Estimates for ideal, clean interfaces

[surrogate r2SCAN+rVV10] orthorhombic CaTiO3(010) grown on monoclinic YTaO4(001): work of separation = 2.01 J/m²
[surrogate r2SCAN+rVV10] monoclinic Pt3Si(110) grown on hexagonal Pd2Si(11-21): work of separation = 3.25 J/m²